BiGaO3/Sr0.5Pb0.5ZrO3 heterojunction on NdScO3(001) by an ML model of a dielectric-dependent hybrid + SOC (remark: this method failed a lab check) -> band offset CBM(Sr0.5Pb0.5ZrO3) − CBM(BiGaO3) 1.18 eV
SrSnO3/AgTaO3 heterojunction on SrTiO3(001) by an ML model of a dielectric-dependent hybrid + SOC (remark: this method failed a lab check) -> band offset CBM(AgTaO3) − CBM(SrSnO3) -0.22 eV
β-AlGaO3/β-AlIn0.25Ga0.75O3 heterojunction on β-In0.25Ga1.75O3(001) by an ML model of a dielectric-dependent hybrid + SOC (remark: this method failed a lab check) -> band offset CBM(β-AlIn0.25Ga0.75O3) − CBM(β-AlGaO3) -0.31 eV
β-Al0.25In0.25Ga1.5O3/β-Al1.25In0.5Ga0.25O3 heterojunction on β-Al1.25Ga0.75O3(−201) by an ML model of a dielectric-dependent hybrid + SOC (remark: this method failed a lab check) -> band offset CBM(β-Al1.25In0.5Ga0.25O3) − CBM(β-Al0.25In0.25Ga1.5O3) 0.48 eV
PbZr0.25Ti0.75O3/KNbO3 heterojunction on KTaO3(001) by an ML model of a dielectric-dependent hybrid + SOC (remark: this method failed a lab check) -> band offset CBM(KNbO3) − CBM(PbZr0.25Ti0.75O3) -0.42 eV
β-Al1.25Ga0.75O3/β-Ga2O3 on β-Al1.25Ga0.75O3(−201) by an ML model of a dielectric-dependent hybrid + SOC (remark: this method failed a lab check) -> band offset CBM(β-Ga2O3) − CBM(β-Al1.25Ga0.75O3) -1.13 eV
LaSc0.5Y0.5O3/AgTaO3 heterojunction on BaGeO3(001) by an ML model of a dielectric-dependent hybrid + SOC (remark: this method failed a lab check) -> band offset CBM(AgTaO3) − CBM(LaSc0.5Y0.5O3) -2.62 eV
LaAl0.25Y0.75O3/BaZr0.75Sn0.25O3 on KTa0.25Sb0.75O3(001) by an ML model of a dielectric-dependent hybrid + SOC (remark: this method failed a lab check) -> band offset CBM(BaZr0.75Sn0.25O3) − CBM(LaAl0.25Y0.75O3) -1.45 eV
β-Ga2O3/β-Al0.25In0.5Ga1.25O3 heterojunction on β-Ga2O3(001) by an ML model of a dielectric-dependent hybrid + SOC (remark: this method failed a lab check) -> band offset CBM(β-Al0.25In0.5Ga1.25O3) − CBM(β-Ga2O3) -0.20 eV
BaSn0.5Ti0.5O3/BiInO3 heterojunction on PrScO3(001) by an ML model of a dielectric-dependent hybrid + SOC (remark: this method failed a lab check) -> band offset CBM(BiInO3) − CBM(BaSn0.5Ti0.5O3) -0.29 eV
La0.5Bi0.5LuO3/PbHf0.5Ti0.5O3 heterojunction on KNbO3(001) by an ML model of a dielectric-dependent hybrid + SOC (remark: this method failed a lab check) -> band offset CBM(PbHf0.5Ti0.5O3) − CBM(La0.5Bi0.5LuO3) -0.87 eV
Sr0.5Ca0.5TiO3/PbSnO3 on SrTiO3(001) by an ML model of a dielectric-dependent hybrid + SOC (remark: this method failed a lab check) -> band offset CBM(PbSnO3) − CBM(Sr0.5Ca0.5TiO3) 0.02 eV
NaTa0.25Sb0.75O3/LaAl0.75Y0.25O3 heterojunction on La0.5Bi0.5Al0.25Sc0.75O3(001) by an ML model of a dielectric-dependent hybrid + SOC (remark: this method failed a lab check) -> band offset CBM(LaAl0.75Y0.25O3) − CBM(NaTa0.25Sb0.75O3) 2.76 eV
PbSnO3/LaScO3 heterojunction on BaHf0.75Ti0.25O3(001) by an ML model of a dielectric-dependent hybrid + SOC (remark: this method failed a lab check) -> band offset CBM(LaScO3) − CBM(PbSnO3) 2.59 eV
β-Al1.5In0.25Ga0.25O3/β-AlGaO3 heterojunction on β-Al0.25In0.25Ga1.5O3(001) by an ML model of a dielectric-dependent hybrid + SOC (remark: this method failed a lab check) -> band offset CBM(β-AlGaO3) − CBM(β-Al1.5In0.25Ga0.25O3) -0.01 eV
KTa0.5Sb0.5O3/NaTaO3 heterojunction on La0.5Y0.5Ga0.25Sc0.75O3(001) by an ML model of a dielectric-dependent hybrid + SOC (remark: this method failed a lab check) -> band offset CBM(NaTaO3) − CBM(KTa0.5Sb0.5O3) -0.57 eV